{"compound": "PtNiTeO6", "space_group": "P312", "method": "ML-DFT-r2SCAN", "mean κ_lat at 300 K with no phonon–isotope scattering (r2SCAN phonon BTE) [W m-1 K-1]": 19.0}
{"compound": "CrPbSrF7", "space_group": "Pm", "method": "ML-r2SCAN+U", "predicted band-gap energy [eV]": 3.97}
{"compound": "Cu4O", "space_group": "Pmma", "system": "(001) surface", "method": "ML-DFT-r2SCAN", "E_surf [J m⁻²]": 0.71}
{"compound": "CoSi2(111)/GaTe monolayer contact", "method": "ML-r2SCAN+rVV10", "work of separation without relaxation [J m⁻²]": 0.33}
{"compound": "MoScO4Br", "space_group": "P21/c", "method": "ML-DFT-r2SCAN", "hole effective mass [m₀]": 1.68}
{"compound": "P4S6", "space_group": "P21/m", "system": "(001) surface", "method": "ML-r2SCAN+rVV10", "ionisation energy [eV]": 6.20}
{"compound": "Rh3LaSb2", "space_group": "Cmmm", "method": "ML-r2SCAN+rVV10", "incompressibility [GPa]": 144}
{"compound": "In3AsSe6", "space_group": "P-1", "system": "H interstitial defect (H_{i})", "method": "an ML model of the study of a defect (r2SCAN+rVV10, against HSE06's band edges)", "remark": "further charges may be stable", "formation energy of the defect with the Fermi level at mid-gap, under growth conditions that favour it [eV]": 1.03}